# Properties predicted by machine learning (not calculations)

BaSb2B2O7 in R32, #155, Si atom occupying a B lattice site
functional: ML-r2SCAN with HSE06 band edges
remark: further charges may be stable
transition level above valence band (0/-1): 3.10 eV

KMgBeSe2S2 in C2, Co on Mg's site
functional: ML-DD-RSH-CAM
remark: further charges may be stable
transition level above valence band (0/-1): 2.63 eV